{"formula": "ternesite (Ca5Si2O8(SO4))", "xc": "ML-r²SCAN", "remark": "without LO-TO splitting", "highest-frequency Γ mode without LO–TO splitting [1/cm]": 1195}